| Formula | Symmetry | Method | Adsorption energy of CH3 by RPBE [eV] |
|---|---|---|---|
| palladium(II) sulfide(121) surface | P42/m | ML-RPBE | 0.74 |